Surrogate-model predictions

film of BaMg$_{2}$P$_{2}$(0001) on sodium fluoride (100) / estimated r2SCAN+rVV10 / separation work 0.5 J/m^2